material=SrDyCuSe1.2S1.8, property=ML-estimated minimum direct gap, value=2.48 eV

material=Ge0.22Sn0.78S, property=ML-estimated minimum direct gap, value=1.04 eV

material=Nd0.8La0.2N (neodymium lanthanum nitride) (No. 225), property=ML-estimated minimum direct gap, value=0.83 eV

material=Zn0.9Fe0.1S, property=ML-estimated minimum direct gap, value=2.63 eV